Q: What does ML-r²SCAN give for KGaSe₂O₆ (space group Pnma)?
A: The estimated V(∂Eg^dir/∂V) is -3.38 eV.

Task: estimate the ML-r²SCAN result for Ag₃SeF (space group R3).
Answer: estimated V(∂Eg^dir/∂V) -0.38 eV

Q: What does ML-r²SCAN give for RaMnSbF (space group P4/nmm)?
A: The estimated V(∂Eg^dir/∂V) is 0.86 eV.

Q: What does ML-r²SCAN give for AlLi₄RbO₄ (space group P2₁/c)?
A: The estimated V(∂Eg^dir/∂V) is -6.89 eV.

Q: What does ML-r²SCAN+rVV10 give for Ca2MgAl3In3Se4S8 (space group Cmcm)?
A: The estimated V(∂Eg^dir/∂V) is -1.69 eV.

Q: What does ML-r²SCAN+U give for NiCuV₄Na₃O₁₂ (space group Imma)?
A: The estimated V(∂Eg^dir/∂V) is 0.79 eV.

Q: What does ML-r²SCAN+rVV10 give for Ba₃₅Ca₅Te₄Pd₈Se₂₈ (space group I4/mmm)?
A: The estimated V(∂Eg^dir/∂V) is 1.34 eV.

Q: What does ML-r²SCAN+U give for TeSO₄ (space group Cmmm)?
A: The estimated V(∂Eg^dir/∂V) is 0.02 eV.

Q: What does ML-r²SCAN+rVV10 give for C2H8Br3NSn (space group Pna21)?
A: The estimated V(∂Eg^dir/∂V) is 1.36 eV.

Q: What does ML-r²SCAN+U give for Mo₂O₁₁P₂ (space group Cc)?
A: The estimated V(∂Eg^dir/∂V) is -0.90 eV.

Task: estimate the ML-r²SCAN result for Sn₂Sb₂Se₅ (space group Pnma).
Answer: estimated V(∂Eg^dir/∂V) 2.21 eV

Task: estimate the ML-r²SCAN+U result for Ga₂YO₄ (space group P1̄).
Answer: estimated V(∂Eg^dir/∂V) -3.57 eV

Q: What does ML-r²SCAN give for BiIn₂Sc₃La₃O₁₄ (space group Pc)?
A: The estimated V(∂Eg^dir/∂V) is -0.14 eV.

Task: estimate the ML-r²SCAN+U result for TeMoF6 (space group P21).
Answer: estimated V(∂Eg^dir/∂V) 0.24 eV

Task: estimate the ML-r²SCAN+rVV10 result for BaSr5As4 (space group C2/m).
Answer: estimated V(∂Eg^dir/∂V) 2.97 eV

Task: estimate the ML-r²SCAN+rVV10 result for RbKPtS2 (space group R-3).
Answer: estimated V(∂Eg^dir/∂V) -1.17 eV

Task: estimate the ML-r²SCAN result for Te4P3Au9Se6S2 (space group Pmn21).
Answer: estimated V(∂Eg^dir/∂V) 2.41 eV

Q: What does ML-r²SCAN+rVV10 give for Hg₂P₁₂H₈Se₃SN₈ (space group C2/c)?
A: The estimated V(∂Eg^dir/∂V) is 1.09 eV.

Q: What does ML-r²SCAN+U give for Rh₂Mn₃FeAs₆O₂₄ (space group P1)?
A: The estimated V(∂Eg^dir/∂V) is -0.64 eV.

Task: estimate the ML-r²SCAN+rVV10 result for Ge₄H₁₄CdBr₄N₂ (space group P2₁/c).
Answer: estimated V(∂Eg^dir/∂V) 0.83 eV

Task: estimate the ML-r²SCAN+rVV10 result for PtNCl (space group R3̄m).
Answer: estimated V(∂Eg^dir/∂V) -0.37 eV

Q: What does ML-r²SCAN+rVV10 give for Li4BaTe3 (space group P4/mmm)?
A: The estimated V(∂Eg^dir/∂V) is 1.88 eV.

Task: estimate the ML-r²SCAN+U result for ScNaCs₂Cl₆ (space group Fm3̄m).
Answer: estimated V(∂Eg^dir/∂V) -0.66 eV

Task: estimate the ML-r²SCAN result for Bi₂Cu₂O₇ (space group P1̄).
Answer: estimated V(∂Eg^dir/∂V) -0.47 eV

Q: What does ML-r²SCAN+rVV10 give for Ag2InGaTe2Se2 (space group C2)?
A: The estimated V(∂Eg^dir/∂V) is -2.46 eV.

Q: What does ML-r²SCAN give for RhSbSe (space group Pca2₁)?
A: The estimated V(∂Eg^dir/∂V) is -0.75 eV.

Task: estimate the ML-r²SCAN+rVV10 result for Cs2OsBr2Cl4 (space group I4/mmm).
Answer: estimated V(∂Eg^dir/∂V) 0.62 eV

Task: estimate the ML-r²SCAN+rVV10 result for AgLaSrSe₃ (space group Cmcm).
Answer: estimated V(∂Eg^dir/∂V) 0.25 eV

Task: estimate the ML-r²SCAN+U result for Mn₃ZnO₇ (space group R3̄).
Answer: estimated V(∂Eg^dir/∂V) -2.28 eV

Task: estimate the ML-r²SCAN result for IrBi₄O₉ (space group R3).
Answer: estimated V(∂Eg^dir/∂V) 1.63 eV

Q: What does ML-r²SCAN+U give for MnCaP₂O₇ (space group P1̄)?
A: The estimated V(∂Eg^dir/∂V) is -0.63 eV.

Q: What does ML-r²SCAN give for CuZrLu₂KTe₆ (space group P2₁)?
A: The estimated V(∂Eg^dir/∂V) is 1.64 eV.